Estimates for ideal, clean interfaces

{"compound": "ZnSnP2(100) with an Ag(100) overlayer", "method": "estimated r2SCAN+rVV10", "remark": "this method failed a lab check: work of separation", "work of separation [J/m^2]": 1.22}
{"compound": "P-3m1 Ag2BaS2(0001) on I4/mmm Sm2O2Te(103)", "method": "estimated r2SCAN+rVV10", "work of separation [J/m^2]": 0.82}
{"compound": "TiS2(0001) with a Ti2AlN(0001) overlayer", "method": "estimated r2SCAN+rVV10", "remark": "this method failed a lab check: work of separation", "work of separation [J/m^2]": 3.44}
{"compound": "Cr2AlC(10-10) with a V2AlC(10-10) overlayer", "method": "estimated r2SCAN+rVV10", "work of separation [J/m^2]": 5.12}
{"compound": "Ba2TiO4(001) with a ZnV2O6(201) overlayer", "method": "estimated r2SCAN+rVV10", "work of separation [J/m^2]": 0.78}
{"compound": "P63/mmc BaNiO3(10-10) on Fm-3m CeO2(111)", "method": "estimated r2SCAN+rVV10", "work of separation [J/m^2]": 0.48}
{"compound": "W2C(010) with a Mo3Si(110) overlayer", "method": "estimated r2SCAN+rVV10", "work of separation [J/m^2]": 5.74}
{"compound": "Pt3Sn(111) on RuO2(101) (rutile structure)", "method": "estimated r2SCAN+rVV10", "remark": "this method has passed no lab check, and failed one on pairs that react", "work of separation [J/m^2]": 1.73}